- La-Sc-Mg compound LaScMg6 (space group #123): ML-r2SCAN states at the Fermi level 0.79 per eV per atom
- Y2S3O12 (space group #32): ML-r2SCAN largest longitudinal d 2.0 pC/N